- tetragonal SiSn3 (P4/mmm): ML-DFT (r2SCAN) absorption of a small sphere in water (400 to 700 nm) 7.03 μm²/μm³
- rhombohedral B7La8Ni7Pd7Pt (R3m): ML-DFT (r2SCAN) absorption of a small sphere in water (400 to 700 nm) 16.0 μm²/μm³
- tetragonal OPa2TiZn (P4/mmm): ML-DFT (r2SCAN) absorption of a small sphere in water (400 to 700 nm) 15.1 μm²/μm³
- rhombohedral Cu2MnYZn4 (R-3m): ML-DFT (r2SCAN) absorption of a small sphere in water (400 to 700 nm) 19.0 μm²/μm³